Q: What does ML-r²SCAN+rVV10 give for amorphous In0.94Zr0.06O1.53 (remark: a learned potential made the glass)?
A: The Young's modulus is 110 GPa.